Estimated by a model fitted to DFT

- Si-I, (Nᵢ–Liᵢ) defect complex: estimated HSE06 hybrid DFT binding energy (positive if they attract) (Li_i(+1) + N_i(0) → Li_i–N_i(+1)) 0.68 eV
- hexagonal GaN, (K_Ga–Hf_Ga) defect complex: ML-estimated HSE06 hybrid DFT binding energy (positive if they attract) (Hf_Ga(+1) + K_Ga(-2) → Hf_Ga–K_Ga(-1)) 1 eV
- hexagonal La2O3 [P-3m1], Sn on La's site next to interstitial H: ML-estimated HSE06 hybrid DFT binding energy (positive if they attract) (Sn_La(+1) + H_i(-1) → Sn_La–H_i(0)) 0.94 eV
- 4H-SiC [P6₃mc], (Sb_Si–Ga_Si) defect complex: ML-predicted HSE06 hybrid DFT binding energy (positive if they attract) (between neutral defects) 3.33 eV
- monoclinic HfO₂ [P2₁/c], (N_O–Ag_Hf) defect complex: ML-predicted HSE06 hybrid DFT binding energy (positive if they attract) (Fermi level at mid-gap) -0.6 eV
- ceria (CeO2) [Fm-3m], Ge on Ce's site next to Zn on Ce's site: ML-HSE06 hybrid DFT binding energy (positive if they attract) (Ge_Ce(+1) + Zn_Ce(0) → Ge_Ce–Zn_Ce(+1)) 0.77 eV
- monoclinic ZrO2 [P21/c], Ti on Zr's site next to interstitial Li: estimated HSE06 hybrid DFT binding energy (positive if they attract) (Ti_Zr(-1) + Li_i(0) → Ti_Zr–Li_i(-1)) 0.81 eV
- monoclinic Ga₂O₃, (Oᵢ–Lu_Ga) defect complex: ML-HSE06 hybrid DFT binding energy (positive if they attract) (between neutral defects) 0.42 eV
- rock-salt MgO, (Fᵢ–In_Mg) defect complex: surrogate HSE06 hybrid DFT binding energy (positive if they attract) (between neutral defects) 5.46 eV
- alpha-Al₂O₃, (Cuᵢ–Ge_Al) defect complex: estimated HSE06 hybrid DFT binding energy (positive if they attract) (Ge_Al(-1) + Cu_i(-1) → Ge_Al–Cu_i(-2)) 1.55 eV
- ZB GaAs, (La_Ga–B_Ga) defect complex: ML-HSE06 hybrid DFT binding energy (positive if they attract) (B_Ga(0) + La_Ga(0) → B_Ga–La_Ga(0)) 0.28 eV
- cassiterite (SnO₂), (Si_Sn–Ba_Sn) defect complex: ML-predicted HSE06 hybrid DFT binding energy (positive if they attract) (between neutral defects) 1.38 eV
- ordered Hf₀.₅Zr₀.₅O₂ [Pc], (Cᵢ–Na_Hf) defect complex, atomically ordered alloy: surrogate HSE06 hybrid DFT binding energy (positive if they attract) (Na_Hf(-3) + C_i(0) → Na_Hf–C_i(-3)) 0.77 eV
- wurtzite AlN [P63mc], Cd on Al's site next to Ge on Al's site: surrogate HSE06 hybrid DFT binding energy (positive if they attract) (between neutral defects) 4.92 eV
- low quartz (SiO₂), (Sn_Si–Ca_Si) defect complex: estimated HSE06 hybrid DFT binding energy (positive if they attract) (Ca_Si(0) + Sn_Si(0) → Ca_Si–Sn_Si(0)) 0.88 eV
- cubic BN, (S_N–In_B) defect complex: ML-predicted HSE06 hybrid DFT binding energy (positive if they attract) (In_B(0) + S_N(+1) + 2 e⁻ → In_B–S_N(-1)) -0.13 eV
- beta-Si₃N₄, (V_N–Sc_Si) defect complex: ML-predicted HSE06 hybrid DFT binding energy (positive if they attract) (Sc_Si(-1) + v_N(-2) → Sc_Si–v_N(-3)) 0.12 eV